Surrogate-model predictions

[ML-estimated HSE06] o-HfO2 (Pca21), complex of the Ca_Hf substitutional defect and Ti on the Hf sublattice at nearest-neighbour separation: pair binding energy (Ca_Hf(0) + Ti_Hf(0) → Ca_Hf–Ti_Hf(0)) = 0.54 eV